Crystal, Symmetry, Functional, Interband ε2 averaged over 800–2500 nm
Ga3Ag4Sn, #191, ML-r2SCAN, 65
Zn2LaGeN, #63, ML-r2SCAN, 16